Estimates from a network trained on simulations for materials that may not exist:

1. amorphous La₀.₅₅Si₀.₄₅O₀.₈₆N₀.₅₇: an ML model of a learned potential density 5.07 g/cm³